| formula | symmetry | case | method | remark | result |
|---|---|---|---|---|---|
| interface of GaPSb (Sb fraction 0.6875) with Hg₀.₃₇₅Mg₀.₆₂₅S₀.₅₆₂₅Se₀.₄₃₇₅, (001) orientation, at the in-plane lattice constant of InP | - | - | ML-HSE06 + SOC | this method failed a lab check | conduction band lineup (Hg₀.₃₇₅Mg₀.₆₂₅S₀.₅₆₂₅Se₀.₄₃₇₅ measured from GaP₀.₃₁₂₅Sb₀.₆₈₇₅) -0.53 eV |
| GaNiRu₂Sc₂ | Cmcm | - | ML-DFT-PBEsol | - | formation enthalpy -0.48 eV per atom |
| NpS₆Tl₈ | R3̄ | - | ML-r²SCAN+rVV10 | - | average electron effective mass 4.8 mₑ |
| CoN | Pnma | - | ML-DFT (r2SCAN) | without LO-TO splitting | ω_max(Γ) 727 cm-1 |
| Rb₂SiZn | Cmcm | - | ML-hybrid DFT (HSE06) | - | predicted electronic band gap 0.86 eV |
| Ta₂₄.₅B₅.₇O₆₉.₈ glass | - | - | ML-r²SCAN+rVV10 | a learned potential made the glass | volumetric mass density 6.71 g cm⁻³ |
| interface of SiGe (Ge fraction 0.625) with Ge, (001) orientation, at the in-plane lattice constant of GaP | - | - | ML-HSE06 + SOC | this method failed a lab check | conduction band lineup (Ge measured from Si₀.₃₇₅Ge₀.₆₂₅) 0.09 eV |
| amorphous Al54Sr17La15Si14 oxide | - | - | an ML model of a learned potential | - | volumetric mass density 3.69 g cm⁻³ |
| Fd-3m ZnAl2S4(110) on P42/mnm MgF2(100) | - | - | ML-r²SCAN+rVV10 | this method failed a lab check | work of separation 0.49 J m-2 |
| GeRa₂S₄ | Pnma | (121)-oriented surface | ML-r²SCAN+rVV10 | - | ionization energy 5.18 eV |
| amorphous As37Ge27S36 | - | - | ML-r²SCAN+rVV10 | a learned potential made the glass | Young's modulus 28.5 GPa |
| C₆H₉N₃S₃ | Cmcm | - | ML-r²SCAN+rVV10 | - | formation enthalpy -0.05 eV per atom |
| Au₂Pd₃Sb₂ | C2/m | - | ML-DFT (r2SCAN) | - | predicted electronic band gap 0.00 eV |
| Ge₂Li₄N₆Sr₃ | C2/m | (310)-oriented surface, from the bulk band edges | ML-hybrid DFT (HSE06) | - | ionization energy 3.49 eV |
| GeSeS glass (atomic ratio Ge:Se:S = 10:59:31) | - | - | ML-r²SCAN+rVV10 | a learned potential made the glass | volumetric mass density 3.53 g cm⁻³ |
| largely disordered LuZr electrode on amorphous HfSiO₄, with 7 O/nm² at the interface | - | - | ML-DFT (r2SCAN) | a learned potential made the glass | rigid work of separation 2.83 J m-2 |
| Ir₂TiV | Cmcm | (010)-oriented surface | an ML model of the study of adsorption in HSE06 (starting from r²SCAN's structures) | - | HSE06 adsorption energy of CO -2.01 eV |
| Ca₂O₄Ti | P2₁/c | - | ML-hybrid DFT (HSE06) | - | predicted electronic band gap 5.96 eV |
| crystalline Nb₃YN₄ electrode on amorphous ZrO₂ | - | - | ML-DFT (r2SCAN) | a learned potential made the glass | rigid work of separation 2.32 J m-2 |
| NiPd5Pt6 | Immm | - | ML-hybrid DFT (HSE06) | - | predicted electronic band gap 0.00 eV |
| Ca₂MgO₈PbSi₂ | P3̄m1 | Li_Ca, at the chemical potential limit most favorable to the defect | ML-r²SCAN with HSE06 band edges | further charges may be stable | defect formation energy with EF halfway between the VBM and CBM -0.04 eV |
| interface of ZnCdSe (Zn fraction 0.125) with Cd₀.₆₂₅Mg₀.₃₇₅S₀.₆₈₇₅Se₀.₂₅Te₀.₀₆₂₅, (001) orientation, at the in-plane lattice constant of Zn₀.₂₅Cd₀.₇₅Se | - | - | ML-HSE06 + SOC | this method failed a lab check | valence band lineup (Zn₀.₁₂₅Cd₀.₈₇₅Se measured from Cd₀.₆₂₅Mg₀.₃₇₅S₀.₆₈₇₅Se₀.₂₅Te₀.₀₆₂₅) 0.33 eV |
| Mg5Ti4AlIn4 | P4/mmm | - | ML-hybrid DFT (HSE06) | - | predicted electronic band gap 0.00 eV |
| C₇Hf₄Sc₄ | I4/mmm | - | ML-DFT (r2SCAN) | - | G 137 GPa |
| CrO₄Tl₂ | Pnma | - | ML-DFT (r2SCAN) | - | average electron effective mass 3.1 mₑ |
| Be₂Br₄Cl₆Zn₃ | P1 | - | ML-r²SCAN+rVV10 | - | formation enthalpy -1.34 eV per atom |
| Na₅O₅Sb | C2/c | - | ML-DFT (r2SCAN) | - | total (electronic + ionic) dielectric constant 7.5 |
| Pm-3m Cu3Au(100) on F-43m DyNiSb(100) | - | - | ML-r²SCAN+rVV10 with HSE06 band edges | this method failed a lab check; 4f levels left out | φBn 0.18 eV |
| Mg₂O₄Sn | Imma | 300 K | ML-r²SCAN+U | - | isotopically pure lattice thermal conductivity 24.6 W/m-K |
| Pb₈SSe₇ | R3 | Pd_S | an ML model of the study of a defect (r²SCAN, against HSE06's band edges) | further charges may be stable | formation energy of the defect with the Fermi level at mid-gap, under growth conditions that favour it 0.90 eV |
| IrPdV₂ | P4/mmm | - | ML-r²SCAN, quasi-harmonic to first order | - | mean linear thermal expansion coefficient at 300 K from r2SCAN 9.0 ppm/K |
| Ta2Cu24Mo2PtW3S32 | Pmm2 | - | ML-hybrid DFT (HSE06) | - | predicted electronic band gap 0.87 eV |